README: all listed values are machine-learned estimates of what the stated method would give and should not be cited as calculations or measurements. Some random noise has been added.

For reference, the ML-estimated HSE06 complex binding energy (sum of the two neutral formation energies minus that of the neutral pair) for one Te atom in place of a host O atom paired with interstitial Ag at nearest-neighbour distance in orthorhombic Si2N2O is about -0.08 eV.
The neutral-state binding energy for the 1NN complex of the Ni_i defect with a vacancy on the O sublattice in bixbyite Y2O3, according to ML-estimated HSE06, is 2.82 eV.
Based on ML-estimated HSE06, the association energy (energy released on pairing, with all species neutral) for an extra Pd atom between lattice sites directly beside the Cu-on-C substitution in diamond is estimated at about 5.0 eV.
We consider one Ni atom in an interstitial position adjacent to substitutional Hf on the Ge site in SiGe, ordered as zinc blende (the real alloy is random), for which the ML-estimated HSE06 neutral-pair binding energy is 0.8 eV.
The ML-estimated r2SCAN value of the interface segregation energy for an extra Ti atom between lattice sites sitting between the amorphous AlO1.29N0.14 film and the Si(001) surface (remark: an idealized interface; a learned potential made the glass) is about -0.1 eV.
Within the ML-estimated r2SCAN approximation, the interfacial dopant segregation energy for substitutional Ga placed at the ScSb-on-Si(001) interface (remark: an idealized interface) takes the value -0.9 eV.
The ML-estimated HSE06 result for the defect-pair binding energy (all species neutral, positive for attraction) of silicon with Ca substituting for Si sitting right next to Fe on a host lattice site is 2.0 eV.
Question: For a single N atom replacing Si at an interface site in the YIn/Si(111) stack (remark: an idealized interface), what is the interfacial dopant segregation energy in ML-estimated r2SCAN? Answer: -1.64 eV.
The ML-estimated r2SCAN+rVV10 functional places the interfacial work of separation for the Al(001)/rock salt-type HfC(110) interface with H at a coverage of 0.42 ML (remark: this method has passed no lab check, and failed one on pairs that react) at 2.54 J/m².
The ML-estimated HSE06 value of the neutral-pair binding energy for an interstitial Mn atom with Br substituting for O as its nearest neighbour in Ga2O3 (C2/m) is -1.4 eV.
